Rough figures, taken from calculations and perturbed at random

| Crystal | Symmetry | Case | Functional | Remark | Result |
|---|---|---|---|---|---|
| silicon | - | Sb_Si-Sb_Si complex | approximate HSE06 | - | +2/+1 level relative to the VBM 0.7 eV |
| monoclinic HfO2 | P21/c | Ba_Hf-Lu_Hf pair | approximate HSE06 | the host may rearrange around Ba_Hf–Lu_Hf(0); the host may rearrange around Ba_Hf–Lu_Hf(-1) | 0/-1 charge-state transition energy above the VBM 0.51 eV |